{"compound": "AlMgAc2K4P17", "space_group": "No. 11", "system": "K hopping between interstitial positions, ion charge: 3, path: the easiest", "method": "ML-r²SCAN on a learned potential's paths", "migration barrier E_m [eV]": 0.5}
{"compound": "WTaCuO7", "space_group": "No. 1", "system": "Cu vacancy diffusion, ion charge: 3, path: the easiest", "method": "ML-r²SCAN on a learned potential's paths", "migration barrier E_m [eV]": 1.7}
{"compound": "SbBO3", "space_group": "R-3c", "system": "O migration by the vacancy mechanism, charge: -2, path: the easiest", "method": "ML-HSE06 on a learned potential's paths", "migration barrier E_m [eV]": 0.7}
{"compound": "Nb2Se3", "space_group": "No. 12", "system": "Se hopping between interstitial positions, path: the easiest", "method": "ML-r²SCAN+rVV10 on a learned potential's paths", "migration barrier E_m [eV]": 0.4}